Estimated by a model fitted to DFT

BN (F4̄3m, No. 216), substitutional O on the N site paired with a Li interstitial by estimated HSE06 (remark: shallow levels aren't counted) -> charge-state transition level (2+/+) under the CBM 2.17 eV
alpha-Al₂O₃ (R3̄c, No. 167), substitutional Sr on the Al site paired with a Fe interstitial by ML-predicted HSE06 (remark: shallow levels aren't counted) -> charge-state transition level (0/-) referenced to the VBM 5.41 eV
bixbyite In₂O₃, substitutional Ga on the In site paired with a Li interstitial by surrogate HSE06 -> binding energy of the complex for (Ga_In-Liᵢ)⁺ from Ga_In⁰ + Liᵢ⁺ (positive = bound) 0.21 eV
GaN, substitutional Cl on the N site paired with substitutional Mg on the Ga site by surrogate HSE06 -> binding energy of the complex for Fermi level at the valence band maximum (positive = bound) 1.24 eV